# Surrogate-model predictions for real and hypothetical materials (not simulated directly)

Within ML-r2SCAN, Cr6Si2Sn3Pd12Au3 [P2/m] is found to have a reflectance (633 nm) of 57.4 %. Hg3PaF6 [P-31m] was studied in ML-r2SCAN+rVV10, where its highest plasma frequency equals 5.80 eV. TiAl11Rh2Au12 [Ama2] was studied in ML-r2SCAN, where its formation energy with spin-orbit coupling equals -0.48 eV/atom. Within ML-HSE06, Rb2AgYF6 [Fm-3m] is found to have a refractive index of 1.460.